A fitted model's guesses for real and hypothetical materials (not simulated directly):

Calculations on a solid solution of cadmium in cobalt at a temperature of 400 K with ML-r2SCAN yield a grain boundary segregation free energy of -0.7 eV.
With ML-r2SCAN, we obtain for a solid solution of iodine in copper at a temperature of 400 K a grain boundary segregation free energy of -1.3 eV.
Calculations on a solid solution of lithium in iridium at a temperature of 400 K with ML-r2SCAN yield a grain boundary segregation free energy of -0.4 eV.
With ML-r2SCAN, we obtain for a solid solution of technetium in platinum at a temperature of 600 K a grain boundary segregation free energy of 0.0 eV.
Calculations on a solid solution of barium in rhodium at a temperature of 500 K with ML-r2SCAN yield a grain boundary segregation free energy of -2.2 eV.
With ML-r2SCAN, we obtain for a solid solution of beryllium in cobalt at a temperature of 450 K a grain boundary segregation free energy of -0.3 eV.
With ML-r2SCAN, we obtain for a solid solution of magnesium in cobalt at a temperature of 800 K a grain boundary segregation free energy of -0.5 eV.
Calculations on the Be impurity in HCP Co at T = 800 K with ML-r2SCAN yield a grain boundary segregation free energy of -0.3 eV.
Calculations on a solid solution of tantalum in ruthenium at a temperature of 700 K with ML-r2SCAN yield a grain boundary segregation free energy of -0.3 eV.
With ML-r2SCAN, we obtain for a solid solution of boron in cobalt at a temperature of 900 K a grain boundary segregation free energy of -1.4 eV.
With ML-r2SCAN, we obtain for a solid solution of iron in ruthenium at a temperature of 750 K a grain boundary segregation free energy of -0.3 eV.
With ML-r2SCAN, we obtain for a solid solution of zirconium in nickel at a temperature of 650 K a grain boundary segregation free energy of -1.1 eV.